A fitted model's guesses

crystal & symmetry & system & functional & result \\
\hline
HgMg3Te4 & Pmn21 & (010) surface & ML-RPBE & RPBE-calculated hydrogen adsorption energy ΔE_H* 1.28 eV \\
(2 0 -1) Ca$_{3}$U$_{2}$Ru$_{4}$ surface & C2/m, #12 & - & ML-RPBE & RPBE E$_{ad}$(CO) -1.67 eV \\
La4Ni3RuSi4 & P-4m2 & (001) surface & an ML model of the study of adsorption in HSE06+D4 (starting from r2SCAN's structures) & ΔE$_{ads}$(NH$_{3}$) at the HSE06-D4 level -0.71 eV \\
(1 1 0) C$_{17}$H$_{16}$N$_{2}$S$_{3}$ surface & P-1, #2 & - & ML-RPBE & RPBE-calculated hydrogen adsorption energy ΔE_H* 0.45 eV \\
(10-11) ScCo$_{3}$GeC surface & P6/mmm, #191 & - & ML-r2SCAN & CO adsorption energy (r2SCAN) -2.41 eV \\
(1 0 5) chalcopyrite MgSnP$_{2}$ surface & - & - & an ML model of the study of adsorption in HSE06+D4 (starting from r2SCAN+rVV10's structures) & E$_{ads}$(H) from HSE06+D4 -0.58 eV \\
ZrTiC2 & R-3m & (10-14) surface & an ML model of the study of adsorption in HSE06 (starting from r2SCAN's structures) & HSE06 adsorption energy of CO -1.33 eV \\
(0 0 1) Er$_{2}$Al surface & Pnma, #62 & - & ML-r2SCAN & energy of chlorine adsorption with the regularized-restored SCAN (r²SCAN) functional -3.23 eV \\
(0 0 1) Rh$_{3}$ZnAl$_{2}$ surface & P4/mmm, #123 & - & an ML model of the study of adsorption in HSE06+D4 (starting from r2SCAN+rVV10's structures) & E$_{ads}$(H) from HSE06+D4 -0.71 eV \\
(0 0 1) CrMn$_{2}$Pt surface & P4/mmm, #123 & - & ML-RPBE & RPBE-calculated hydrogen adsorption energy ΔE_H* -0.36 eV \\
orcelite (Ni$_{5}$As$_{2}$) & - & (11-20) facet & an ML model of the study of adsorption in HSE06 (starting from r2SCAN+rVV10's structures) & sulfur adsorption energy calculated with the HSE06 hybrid functional -1.48 eV \\
(1 1 0) Y$_{2}$MgCoO$_{6}$ surface & P2$_{1}$/c, #14 & - & ML-r2SCAN & energy of oxygen adsorption with the regularized-restored SCAN (r²SCAN) functional 2.27 eV \\